V23N6 (Fm-3m) by ML-DFT (r2SCAN) (remark: without LO-TO splitting) → highest Γ-point phonon frequency 630 cm^-1
BaTa2Ga2Sn4O17 (P-1) by ML-DFT (r2SCAN) (remark: without LO-TO splitting) → highest Γ-point phonon frequency 823 cm^-1